- amorphous antimony-tellurium (28 at.% Sb and 72 at.% Te): ML-r2SCAN+D3 (remark: a learned potential made the glass) formation energy 0.02 eV/atom
- amorphous Sb55Te40S5: ML-r2SCAN+D3 (remark: a learned potential made the glass) formation energy 0.01 eV/atom
- amorphous Si-Mg-Ti-O (cation ratio Si:Mg:Ti = 66:24:10): ML-DFT-r2SCAN (remark: a learned potential made the glass) formation energy -2.93 eV/atom
- amorphous arsenic-antimony-sulfur (28 at.% As, 13 at.% Sb and 59 at.% S): ML-r2SCAN+D3 (remark: a learned potential made the glass) formation energy -0.10 eV/atom
- amorphous Sc45Ti34Ta21 oxide: ML-DFT-r2SCAN (remark: a learned potential made the glass) formation energy -3.08 eV/atom
- amorphous antimony-tellurium-sulfur (37 at.% Sb, 9 at.% Te and 54 at.% S): ML-r2SCAN+D3 (remark: a learned potential made the glass) formation energy -0.18 eV/atom
- amorphous Ga11Si7Se52Te30: ML-r2SCAN+D3 (remark: a learned potential made the glass) formation energy -0.18 eV/atom
- amorphous Al-La-Si-O (cation ratio Al:La:Si = 65:25:10): ML-DFT-r2SCAN (remark: a learned potential made the glass) formation energy -3.29 eV/atom